However they are worded, all statements below give machine-learned estimates of the named method's results, not calculations or measurements. Some random noise has been added.

For the separation energy per unit area (after relaxation, impurity kept on the side that minimizes the energy) of CoAl(110)/ZrO2(-111) (baddeleyite structure) with O at a coverage of 1/2 ML between film and substrate (remark: this method failed a lab check: a work of adhesion's change between two substrates), ML-r2SCAN+rVV10 yields 1.4 J/m2.
If you need the relaxed adhesion energy (work per area to split the interface, minimized over which surface keeps the impurity) for Pb(001) on TaSi2(11-21) (C40 structure) with F at an areal density of 5.2 nm^-2 where the two meet (remark: this method has passed no lab check, and failed one on pairs that react), ML-r2SCAN+rVV10 gives about 0.90 J/m².
The relaxed adhesion energy (work per area to split the interface, minimized over which surface keeps the impurity) for a layer of Ag(111) on a substrate of sinoite-type Si2N2O(010) with 1.3e15 atoms/cm² of H sandwiched between them (remark: this method failed its lab check), according to ML-r2SCAN+rVV10, is 0.4 J/m².
Applied to Sb(0001)/β-gallia-type Al2O3(100) with 1.83 ML of B between film and substrate (remark: this method failed a lab check: a work of adhesion's change between two substrates), ML-r2SCAN+rVV10 gives the relaxed separation work as 0.4 J/m2.
Going by ML-r2SCAN, the relaxed separation work for W(110) deposited over 4.0 F atoms per square nanometre on TiN(110) (rock salt structure) (remark: not checked against measurements) should be 0.78 J/m2.
The ML-r2SCAN+rVV10 number for the relaxed work of adhesion of the Na(110)/Si-ended FeSi-type CoSi(111) boundary decorated with 3.8e14 atoms/cm² of Ti (remark: this method has passed no lab check, and failed one on pairs that react) is about 1.2 J/m2.
In the case of a layer of Rh(111) on a substrate of CaCO3(10-14) (calcite structure) with H impurities at 1.1e15 cm⁻² sandwiched between them (remark: not checked against measurements), the separation energy per unit area (after relaxation, impurity kept on the side that minimizes the energy) from ML-r2SCAN is 0.0 J/m².
Property: work of adhesion (energy per area to part the interface into relaxed surfaces, leaving the impurity where the energy is lower); system: the Zr(0001)-on-Ti-ended TiB2(0001) (aluminium diboride structure) interface carrying 1.3e15 C atoms per square centimetre (remark: not checked against measurements); ML-r2SCAN value: about 5.19 J/m².
The ML-r2SCAN+rVV10 result for the impurity-modified work of separation of Na2O(111) (antifluorite structure) coated with Ir(111), with O at a dose of 3.8e14 cm^-2 at the boundary (remark: this method failed a lab check: a work of adhesion's change between two substrates) is 0.9 J/m2.
Our ML-r2SCAN+rVV10 estimate of the relaxed adhesion energy (work per area to split the interface, minimized over which surface keeps the impurity) for Ir(111) on V-ended VB2(0001) (aluminium diboride structure) with 5.6 C atoms per square nanometre trapped beneath the film (remark: this method has passed no lab check, and failed one on pairs that react) is 4.9 J/m2.
In the case of rhombohedral trifluoride-type AlF3(01-12) coated with Au(111), with 9.7e14 Ti atoms per square centimetre at the boundary (remark: not checked against measurements), the work of separation (relaxed, with the impurity staying on whichever surface gives the lower energy) from ML-r2SCAN is about 0.8 J/m².
ML-r2SCAN | the Au(001)-on-aluminium diboride-type ScB2(10-11) interface carrying 2.9 atoms/nm² of Cl (remark: not checked against measurements) | relaxed interfacial work of separation | 1.4 J/m2
ML-r2SCAN predicts the work of separation after relaxation for a layer of Cr(110) on a substrate of MnP-type NiGe(210) with N at 7.0 atoms per nm² sandwiched between them (remark: not checked against measurements) to be 1.6 J/m².
For the Au(111)/RuO2(101) (rutile structure) junction incorporating a sheet density of 1.3e15 C atoms per cm² (remark: this method has passed no lab check, and failed one on pairs that react), we find the ML-r2SCAN+rVV10 relaxed adhesion energy (work per area to split the interface, minimized over which surface keeps the impurity) to be 1.09 J/m².
According to ML-r2SCAN+rVV10, the relaxed interfacial work of separation for Ir(111)/rutile-type RuO2(101) with F at 3/4 monolayer coverage between film and substrate (remark: this method has passed no lab check, and failed one on pairs that react) equals 1.2 J/m2.
Question: For the Ir(111)/TiN(110) (rock salt structure) stack with 5.5e14 atoms/cm² of N between the layers (remark: not checked against measurements), what is the relaxed interfacial work of separation in ML-r2SCAN? Answer: about 2.31 J/m².
With exchange and correlation described by ML-r2SCAN, the impurity-modified work of separation for Au(001) deposited over 0.89 ML of H on rhombohedral MoB2-type MoB2(10-14) (remark: not checked against measurements) is 0.63 J/m2.
For the NiAl(110)/baddeleyite-type HfO2(111) interface with Zr at 4.8 atoms per nm² (remark: this method failed a lab check: a work of adhesion's change between two substrates), we find the ML-r2SCAN+rVV10 work of separation to be 1.83 J/m2.
